a-Al₈₂H₁₈ (density 2.255 g/cm³) by ML-r2SCAN+rVV10 (remark: a learned potential made the glass) → Young's modulus 96 GPa
Co₆₅P₂₁Zr₁₄ amorphous alloy by ML-r2SCAN (remark: a learned potential made the glass; the modulus is about 15% above a fully relaxed glass's) → Young's modulus 162 GPa
a-S₁₈Sb₆₈Si₅Te₉ by ML-r2SCAN+rVV10 (remark: a learned potential made the glass) → Young's modulus 27.1 GPa
a-Y₂O₃-ZrO₂-HfO₂-TiO₂ (28.4 mol% HfO₂, 23.5 mol% Y₂O₃ and 14.8 mol% TiO₂, balance ZrO₂) by ML-r2SCAN+rVV10 (remark: a learned potential made the glass) → Young's modulus 130 GPa
a-Al₂O₃-TiO₂-HfO₂ (30.8 mol% HfO₂ and 28.2 mol% Al₂O₃, balance TiO₂) by ML-r2SCAN+rVV10 (remark: a learned potential made the glass) → Young's modulus 145 GPa
a-Ti₀.₆₆Si₀.₃₄O₂ by ML-r2SCAN+rVV10 (remark: a learned potential made the glass) → Young's modulus 87 GPa
a-H₀.₄₂C₀.₃₂Si₀.₂₆ (density 2.568 g/cm³) by ML-r2SCAN+rVV10 (remark: a learned potential made the glass) → Young's modulus 216 GPa
a-Y₀.₄₅Hf₀.₄₂Al₀.₁₃OxNy (N/(N+O) = 0.13) by ML-r2SCAN+rVV10 (remark: a learned potential made the glass) → Young's modulus 129 GPa